Crystal; Symmetry; Case; Theory; Remark; Result
trigonal NbS; P3; -; ML-r²SCAN+rVV10; -; cohesive energy per atom 6.13 eV atom⁻¹
SiC(100) (F-43m)/Bi2Te2Se(0001) (R-3m) stack, fit 2; -; -; ML-r²SCAN+rVV10 with HSE06 band edges; -; Ec(film) - Ec(substrate) 1.07 eV
tetragonal Ca3Ta2O8; I4_1/a; -; ML-DFT-r2SCAN; -; F_vib(1000 K) -225 meV/atom
monoclinic PtTa2Ni3; C2/c; -; ML-DFT-r2SCAN; -; C11 376 GPa
monoclinic Mg2TaN3; C2/m; Co-on-Mg substitution, growth conditions giving the lowest defect formation energy; ML-r²SCAN with HSE06 band edges; further charges may be stable; E_f(q = -1, EF = E_VBM) 3.07 eV
orthorhombic ordered SrSe0.5S0.5; Pmmn; -; ML-r²SCAN+rVV10; -; theoretical minimum κL 0.615 W/(m·K)
InGa2H6S2O4; P-6m2; -; ML-r²SCAN+U; -; estimated lowest direct bandgap 2.62 eV
tetragonal NdMn12; I-4m2; -; ML-DFT-r2SCAN; -; imaginary dielectric function ε2 (interband only) at 3 eV 14.3
hexagonal Ba2Be2Bi2O; P6_3/mmc; -; ML-r²SCAN+rVV10; -; arithmetic mean of the phonon frequencies 217 cm-1
rhombohedral CsRb2Ag3P2; R-3m; -; ML-r²SCAN+rVV10; -; estimated minimum vertical band gap in the presence of SOC 1.39 eV
orthorhombic Bi2PdNi3; Pmm2; -; ML-DFT-r2SCAN; -; atomisation energy per atom including spin-orbit effects 3.43 eV atom⁻¹
orthorhombic ZrMnGe2; Pbam; -; ML-DFT-r2SCAN; -; density 7.32 g/cc